Rough figures, taken from calculations and perturbed at random

At the approximate hybrid DFT (HSE06) level, Sc on Hf's site next to a vacancy of O in HfO2 in Pca21 shows a complex binding energy (E_F at midgap, > 0 is attractive) of 0.57 eV.